ML-r²SCAN+rVV10 with HSE06 band edges predicts that ditantalum boride (001) [I4/mcm] on boron subphosphide (10-11) [R-3m], lattice match 3 (remark: this method failed a lab check) has an Ec − EF at the interface of 1.31 eV.
ML-r²SCAN+rVV10 with HSE06 band edges predicts that Ni3Sn4 (100) [C2/m] on InPS4 (100) [I-4] (remark: this method failed a lab check) has an Ec − EF at the interface of 1.79 eV.
ML-r²SCAN+rVV10 with HSE06 band edges gives Fm-3m Rh(110) on Fm-3m Cs2ZrCl6(100) (remark: this method failed a lab check) an Ec − EF at the interface of 1.12 eV.
ML-r²SCAN+rVV10 with HSE06 band edges gives iron (110) [Im-3m] on magnesium silicide (111) [Fm-3m] (remark: this method failed a lab check) an Ec − EF at the interface of -0.11 eV.
ML-r²SCAN+rVV10 with HSE06 band edges gives tantalum disulfide (0001) [P63/mmc] on cadmium telluride (100) [F-43m] (remark: this method failed a lab check) an Ec − EF at the interface of 1.28 eV.
ML-r²SCAN+rVV10 with HSE06 band edges gives rhodium (100) [Fm-3m] on iron diphosphide (101) [Pnnm] (remark: this method failed a lab check) an Ec − EF at the interface of 0.77 eV.
ML-r²SCAN+rVV10 with HSE06 band edges predicts that beryllium (0001) [P63/mmc] on bismuth selenide (0001) [R-3m] (remark: this method failed a lab check) has an Ec − EF at the interface of -0.54 eV.
ML-r²SCAN+rVV10 with HSE06 band edges gives tantalum (110) [Im-3m] on barium bismuthate (10-1) [C2/m] (remark: this method failed a lab check) an Ec − EF at the interface of -0.39 eV.
ML-r²SCAN+rVV10 with HSE06 band edges gives neodymium monotelluride (100) [Fm-3m] on bismuth metasilicate (110) [Cmc21] (remark: this method failed a lab check; 4f levels left out) an Ec − EF at the interface of 0.29 eV.
ML-r²SCAN+rVV10 with HSE06 band edges gives P21/c Pd7Se2(100) on Fdd2 PtF4(010) (remark: this method failed a lab check) an Ec − EF at the interface of 1.08 eV.
ML-r²SCAN+rVV10 with HSE06 band edges predicts that silver (100) [Fm-3m] on zinc monoarsenide (001) [Pbca] (remark: this method failed a lab check) has an Ec − EF at the interface of 0.74 eV.
ML-r²SCAN+rVV10 with HSE06 band edges predicts that titanium diboride (0001) [P6/mmm] on SiGe (110) [F-43m] (remark: this method failed a lab check) has an Ec − EF at the interface of 0.65 eV.
ML-r²SCAN+rVV10 with HSE06 band edges predicts that titanium diantimonide (101) [I4/mcm] on silicon (100) [Fd-3m] (remark: this method failed a lab check) has an Ec − EF at the interface of 0.53 eV.
ML-r²SCAN+rVV10 with HSE06 band edges predicts that IrGe (001) [Pnma] on zinc metasilicate (110) [C2/c], lattice match 2 (remark: this method failed a lab check) has an Ec − EF at the interface of 2.03 eV.
ML-r²SCAN+rVV10 with HSE06 band edges predicts that Fm-3m TiN(100) on P212121 ZnO2H2(001) (remark: this method failed a lab check) has an Ec − EF at the interface of 0.73 eV.
ML-r²SCAN+rVV10 with HSE06 band edges gives YMg (110) [Pm-3m] on indium monoselenide (0001) [P63/mmc], lattice match 2 (remark: this method failed a lab check) an Ec − EF at the interface of 0.71 eV.
ML-r²SCAN+rVV10 with HSE06 band edges gives Mo2GaC (10-12) [P63/mmc] on indium monoselenide (0001) [P63/mmc] (remark: this method failed a lab check) an Ec − EF at the interface of 0.35 eV.
ML-r²SCAN+rVV10 with HSE06 band edges gives magnesium diboride (0001) [P6/mmm] on silver aluminum telluride (101) [I-42d] (remark: this method failed a lab check) an Ec − EF at the interface of 1.07 eV.
ML-r²SCAN+rVV10 with HSE06 band edges gives Fm-3m Al(100) on P63/m AcBr3(10-11) (remark: this method failed a lab check) an Ec − EF at the interface of 1.63 eV.
ML-r²SCAN+rVV10 with HSE06 band edges predicts that hafnium (10-11) [P63/mmc] on germanium (100) [Fd-3m] (remark: this method failed a lab check) has an Ec − EF at the interface of 0.55 eV.
ML-r²SCAN+rVV10 with HSE06 band edges gives Fm-3m Ag(110) on Cc Cu2GeS3(010) (remark: this method failed a lab check) an Ec − EF at the interface of 0.55 eV.
ML-r²SCAN+rVV10 with HSE06 band edges gives Fm-3m HfN(100) on Ibam SiSe2(100) (remark: this method failed a lab check) an Ec − EF at the interface of 0.53 eV.
ML-r²SCAN+rVV10 with HSE06 band edges predicts that yttrium dodecaboride (111) [Fm-3m] on cesium zirconium chloride (110) [Fm-3m], lattice match 2 (remark: this method failed a lab check) has an Ec − EF at the interface of 1.47 eV.
ML-r²SCAN+rVV10 with HSE06 band edges predicts that dicobalt silicide (101) [Pnma] on neodymium oxide (0001) [P-3m1] (remark: this method failed a lab check; 4f levels left out) has an Ec − EF at the interface of 2.00 eV.
ML-r²SCAN+rVV10 with HSE06 band edges predicts that tantalum diarsenide (100) [C2/m] on gallium nitride (10-10) [P63mc], lattice match 2 (remark: this method failed a lab check) has an Ec − EF at the interface of 1.00 eV.
ML-r²SCAN+rVV10 with HSE06 band edges predicts that tantalum phosphide (001) [I41md] on nickel fluoride (100) [P42/mnm] (remark: this method failed a lab check) has an Ec − EF at the interface of 2.74 eV.
ML-r²SCAN+rVV10 with HSE06 band edges predicts that P63/mmc Dy(0001) on I-42d CuGaSe2(110) (remark: this method failed a lab check; 4f levels left out) has an Ec − EF at the interface of 0.22 eV.
ML-r²SCAN+rVV10 with HSE06 band edges predicts that niobium diantimonide (20-1) [C2/m] on copper(I) bromide (111)A [F-43m] (remark: this method failed a lab check) has an Ec − EF at the interface of 1.35 eV.
ML-r²SCAN+rVV10 with HSE06 band edges predicts that Ti3Se4 (11-20) [P63/m] on germanium dioxide (10-10) [P3121], lattice match 2 (remark: this method failed a lab check) has an Ec − EF at the interface of 1.01 eV.
ML-r²SCAN+rVV10 with HSE06 band edges gives PtSn (10-11) [P63/mmc] on yttrium phosphate (110) [I41/amd] (remark: this method failed a lab check) an Ec − EF at the interface of 3.48 eV.
ML-r²SCAN+rVV10 with HSE06 band edges gives Cmcm FeAl6(001) on C2/m Lu2Si2O7(110) (remark: this method failed a lab check) an Ec − EF at the interface of 1.43 eV.
ML-r²SCAN+rVV10 with HSE06 band edges predicts that ruthenium diboride (110) [Pmmn] on cadmium selenide (110) [F-43m] (remark: this method failed a lab check) has an Ec − EF at the interface of -0.33 eV.